# Values estimated by a neural network for materials that may not exist (not first-principles results)

crystal; space group; functional; n-type DOS effective mass [m0]
Sc2GeTe4; Fd-3m; ML-r2SCAN+rVV10; 1.46
Yb2Cu2O5; Pna21; ML-DFT (r2SCAN); 18.9
Rh2I2BrGe; Cm; ML-r2SCAN+rVV10; 1.59
C10H12O4Se; P21; ML-r2SCAN+rVV10; 6.2